Machine-learning estimates, not calculations

{"compound": "ThIr5(0001) (P6/mmm)/Nb(110) (Im-3m) interface", "method": "ML-r2SCAN+rVV10", "work of separation per unit area [J/m^2]": 6.1}
{"compound": "PrCd(111) (Pm-3m)/V3Sb(110) (Pm-3n) interface", "method": "ML-r2SCAN+rVV10", "work of separation per unit area [J/m^2]": 3.3}
{"compound": "Ti2N(110) (P4_2/mnm)/Cd(0001) (P6_3/mmc) interface", "method": "ML-r2SCAN+rVV10", "work of separation per unit area [J/m^2]": 2.7}
{"compound": "BaMg2Sb2(10-11) (P-3m1)/SrCaSi(100) (Pnma) interface", "method": "ML-r2SCAN+rVV10", "work of separation per unit area [J/m^2]": 1}
{"compound": "TaS2(0001) (P6_3/mmc)/CuPN2(100) (I-42d) interface", "method": "ML-r2SCAN+rVV10", "remark": "this method failed a lab check: work of separation", "work of separation per unit area [J/m^2]": 0.7}
{"compound": "Pt2Si(101) (I4/mmm)/ScNi2(100) (Fd-3m) interface", "method": "ML-r2SCAN+rVV10", "work of separation per unit area [J/m^2]": 3.9}
{"compound": "Zn(0001) on Sb2O3(100) (valentinite structure)", "method": "ML-r2SCAN+rVV10", "remark": "this method failed a lab check: a work of adhesion's change between two substrates", "interface separation energy [J/m^2]": 0.2}
{"compound": "Pb(111) on TiO2(001) (anatase structure)", "method": "ML-r2SCAN+rVV10", "remark": "this method failed a lab check: a work of adhesion's change between two substrates", "interface separation energy [J/m^2]": 0.5}
{"compound": "Al2O3(100) (C2/m)/Pb2O3(10-1) (P2_1/c) interface", "method": "ML-r2SCAN+rVV10", "work of separation per unit area [J/m^2]": 1}
{"compound": "Ag(110) (Fm-3m)/MgB2(10-11) (P6/mmm) interface", "method": "ML-r2SCAN+rVV10", "work of separation per unit area [J/m^2]": 1.8}
{"compound": "WB(112) (I4_1/amd)/WS2(0001) (P6_3/mmc) interface", "method": "ML-r2SCAN+rVV10", "remark": "this method failed a lab check: work of separation", "work of separation per unit area [J/m^2]": 0.5}
{"compound": "Nb(100) (Im-3m)/K3AuO(100) (Pm-3m) interface", "method": "ML-r2SCAN+rVV10", "remark": "this method failed a lab check: work of separation", "work of separation per unit area [J/m^2]": 1.1}
{"compound": "Nb(110) on K-ended KMgF3(001) (cubic perovskite structure)", "method": "ML-r2SCAN+rVV10", "remark": "this method failed a lab check: a work of adhesion's change between two substrates", "interface separation energy [J/m^2]": 0.3}
{"compound": "Pa(110) (I4/mmm)/Ta(110) (Im-3m) interface", "method": "ML-r2SCAN+rVV10", "work of separation per unit area [J/m^2]": 4}
{"compound": "CdF2(110) (Fm-3m)/Si(100) (Fd-3m) interface", "method": "ML-r2SCAN+rVV10", "work of separation per unit area [J/m^2]": 1.5}
{"compound": "MgO(100) (Fm-3m)/FeGa3(001) (P4_2/mnm) interface", "method": "ML-r2SCAN+rVV10", "work of separation per unit area [J/m^2]": 0.8}
{"compound": "SrRuO3(010) (Pnma)/ZnAl2O4(100) (Fd-3m) interface", "method": "ML-r2SCAN+rVV10", "remark": "this method failed a lab check: work of separation", "work of separation per unit area [J/m^2]": 2.3}
{"compound": "Tc(0001) (P6_3/mmc)/Ti(0001) (P6_3/mmc) interface", "method": "ML-r2SCAN+rVV10", "work of separation per unit area [J/m^2]": 5.4}
{"compound": "Cu2MgSiS4(010) (Pmn2_1)/MoSe2(0001) (P6_3/mmc) interface", "method": "ML-r2SCAN+rVV10", "work of separation per unit area [J/m^2]": 0.3}
{"compound": "Ni3Ge(100) (Pm-3m)/Si(100) (Fd-3m) interface", "method": "ML-r2SCAN+rVV10", "remark": "this method failed a lab check: work of separation", "work of separation per unit area [J/m^2]": 4}
{"compound": "Fm-3m BaO(100) on P4mm BaTiO3(110)", "method": "ML-r2SCAN+rVV10", "work of separation per unit area [J/m^2]": 0.6}
{"compound": "Ti3AlC(110) (Pm-3m)/NiAs(10-10) (P6_3/mmc) interface", "method": "ML-r2SCAN+rVV10", "work of separation per unit area [J/m^2]": 4.2}
{"compound": "Ba2SnO4(001) (I4/mmm)/Cu2HgGeS4(001) (I-42m) interface", "method": "ML-r2SCAN+rVV10", "work of separation per unit area [J/m^2]": 0.6}
{"compound": "Pt(100) (Fm-3m)/ZrRu(110) (Pm-3m) interface", "method": "ML-r2SCAN+rVV10", "work of separation per unit area [J/m^2]": 5.6}